Machine-learning estimates, not calculations

SiC (F-43m), Cr_C + V_C complex in the 0 charge state, 3C by ML-predicted HSE06 → diffusion barrier 5.61 eV